Machine-learning estimates, not calculations

Calculations on TiSi2(021) [Cmcm] on top of Dy2O3(110) [Ia-3] with surrogate r2SCAN+rVV10 (remark: this method failed a lab check: work of separation) yield a work of separation of 1.38 J/m^2.
Calculations on Nb5Se4(110) [I4/m] on top of ZrB2(0001) [P6/mmm] with surrogate r2SCAN+rVV10 yield a work of separation of 2.68 J/m^2.
With surrogate r2SCAN+rVV10, we obtain for In(101) on OsO2(110) (rutile structure) (remark: this method has passed no lab check, and failed one on pairs that react) a work of separation of 1.74 J/m^2.
Calculations on P63/mmc K3As(0001) on Pm-3m BaSnO3(100) with surrogate r2SCAN+rVV10 yield a work of separation of 1.39 J/m^2.
With surrogate r2SCAN+rVV10, we obtain for Pt2Ge(10-11) [P-62m] on top of LaBi(100) [Fm-3m] a work of separation of 2.04 J/m^2.
Calculations on Cd(0001) [P63/mmc] on top of Ru(0001) [P63/mmc] with surrogate r2SCAN+rVV10 yield a work of separation of 2.73 J/m^2.
With surrogate r2SCAN+rVV10, we obtain for P63/m Nb3Se4(11-20) on P4/mmm TaRu(110) a work of separation of 2 J/m^2.
Calculations on NbGa3(112) [I4/mmm] on top of Nb3Pt(100) [Pm-3n] with surrogate r2SCAN+rVV10 yield a work of separation of 4.25 J/m^2.
With surrogate r2SCAN+rVV10, we obtain for P4/mmm MnPt(101) on P4/nmm PrOCl(001) (remark: this method failed a lab check: work of separation) a work of separation of 0.5 J/m^2.
Calculations on I4/mcm Ir3Si(101) on P6322 Ni3N(0001) with surrogate r2SCAN+rVV10 yield a work of separation of 4.98 J/m^2.
Calculations on NbGa3(101) [I4/mmm] on top of MoS2(0001) [R3m] with surrogate r2SCAN+rVV10 (remark: this method failed a lab check: work of separation) yield a work of separation of 0.51 J/m^2.
Calculations on CaF2(110) [Fm-3m] on top of KTaO3(100) [Pm-3m] with surrogate r2SCAN+rVV10 yield a work of separation of 0.79 J/m^2.
Calculations on Sb2Te(0001) [P-3m1] on top of Mg2Si(111) [Fm-3m] with surrogate r2SCAN+rVV10 (remark: this method failed a lab check: work of separation) yield a work of separation of 0.72 J/m^2.
Calculations on Ir3Si(110) [I4/mcm] on top of CoSn2(110) [I4/mcm] with surrogate r2SCAN+rVV10 yield a work of separation of 3.62 J/m^2.
With surrogate r2SCAN+rVV10, we obtain for NdPt2(100) [Fd-3m] on top of Cr5B3(101) [I4/mcm] a work of separation of 4.18 J/m^2.
Calculations on Pm-3m NbRh3(100) on Pca21 ZrO2(100) with surrogate r2SCAN+rVV10 (remark: this method failed a lab check: work of separation) yield a work of separation of 2.27 J/m^2.